Within ML-DFT (r2SCAN), a (0 0 1)-oriented surface of Cu₂Si₂Th (space group I4/mmm) is found to have a WF of 3.00 eV.
Ho₃Pt₉Si₂Sn₃ (space group P6̄2m) was studied in ML-DFT (r2SCAN), where its intrinsic resistivity at 300 K equals 55 μΩ·cm.
Within ML-HSE06 with spin–orbit coupling, In0.375Al0.4375Ga0.1875As/In0.75Ga0.25As0.125P0.875 on Zn0.6875Cd0.3125S(001) (remark: this method failed a lab check) is found to have an E_c(In₀.₇₅Ga₀.₂₅As₀.₁₂₅P₀.₈₇₅) - E_c(In₀.₃₇₅Al₀.₄₃₇₅Ga₀.₁₈₇₅As) of -0.17 eV.
Within ML-r²SCAN+rVV10, CaK₂O₄Pb (space group P2/m) is found to have a m_e* of 0.45 m_0.
Cr on Te's site in AgZn2AlTe4 (space group I-42m) was studied in ML-r²SCAN+rVV10 with HSE06 band edges (remark: further charges may be stable), where its (0/-) level relative to the valence band maximum equals 0.93 eV.
A (0 1 0)-oriented surface of Cr₆SSe₂ (space group P2₁/c) was studied in ML-DFT (r2SCAN), where its WF equals 4.04 eV.
Within ML-DFT (r2SCAN), As₄H₄La₄Mg₅P₆ (space group P1̄) is found to have a shear modulus of elasticity of 30.7 GPa.
Within ML-r²SCAN+rVV10, a BaF₂(111)/MgSiN₂(120) stack (remark: this method failed a lab check) is found to have a work of separation (WoS) of 1.23 J/m^2.
a CoSn₂/ZnS(110) Schottky contact was studied in ML-r²SCAN with HSE06 band edges (remark: this method failed a lab check), where its electron Schottky barrier equals 1.54 eV.
Within ML-r²SCAN+rVV10, P63/mmc Sr(10-10) on Pm-3m VTc(111) (remark: this method failed a lab check) is found to have a work of separation (WoS) of 2.19 J/m^2.
CdS₁₋ₓTeₓ (x = 0.75)/CdS₁₋ₓTeₓ (x = 0.6875) grown on CdSe₀.₅Te₀.₅(110) was studied in ML-HSE06 with spin–orbit coupling (remark: this method failed a lab check), where its E_c(CdS₀.₃₁₂₅Te₀.₆₈₇₅) - E_c(CdS₀.₂₅Te₀.₇₅) equals -0.06 eV.
a Sr₃Sn₂O₇(100)/CuAl₂(101) stack was studied in ML-r²SCAN+rVV10 (remark: this method failed a lab check), where its work of separation (WoS) equals 1.27 J/m^2.
RbAlO2 (space group I-42d) was studied in ML-r²SCAN, over all directions, where its m_e* equals 0.42 m_0.
amorphous Si63Ti23Li14 oxide was studied in ML-r²SCAN with HSE06's shift (remark: a learned potential made the glass; this method failed a lab check), where its estimated optical band gap (Tauc) equals 4.74 eV.
Within ML-DFT (r2SCAN), Li₃O₄V (space group I4̄2m) is found to have a r2SCAN-calculated ε_inf of 3.09.
A (2 1 0)-oriented surface of AsBiPd (space group P2₁3) was studied in ML-RPBE, where its ΔE_OOH* (RPBE) equals 3.63 eV.